Machine-learning estimates, not calculations

Calculations on P-6m2 WN(10-12) on Cmcm ZrSi2(021) with estimated r2SCAN+rVV10 yield a work of separation of 3.9 J/m².

Calculations on cubic CoSi(110)/tetragonal NbAs(101) with estimated r2SCAN+rVV10 yield a work of separation of 3 J/m².

With estimated r2SCAN+rVV10, we obtain for hexagonal Pt₂B(0001)/orthorhombic Pd₃S(111) a work of separation of 3.1 J/m².

Calculations on Pna21 MgSiN2(100) on R-3m CaCN2(11-20) with estimated r2SCAN+rVV10 yield a work of separation of 1.3 J/m².

With estimated r2SCAN+rVV10, we obtain for cubic GaSb(111)A/rhombohedral Bi₂Se₃(0001) a work of separation of 0.4 J/m².

With estimated r2SCAN+rVV10, we obtain for B2 SmRh(111)/trigonal Tm₂O₂S(0001) (remark: this method failed a lab check: work of separation) a work of separation of 2 J/m².

With estimated r2SCAN+rVV10, we obtain for tetragonal ZrH₂(112)/orthorhombic Pd₂B(101) a work of separation of 3.1 J/m².

Calculations on I4/mmm NbPd3(001) on Fm-3m TbAs(100) with estimated r2SCAN+rVV10 yield a work of separation of 2.6 J/m².